Al$_4$Co$_4$Cu$_6$YZn (Pm) by ML-r²SCAN -> Poisson's ratio (μ) 0.291
As$_7$Er$_2$Mn$_{12}$ (P$\bar{6}$) by ML-r²SCAN -> Poisson's ratio (μ) 0.217
CrF$_3$In (P2$_1$) by ML-r2SCAN+U -> Poisson's ratio (μ) 0.268
BORhTi (P4/nmm) by ML-r²SCAN -> Poisson's ratio (μ) 0.302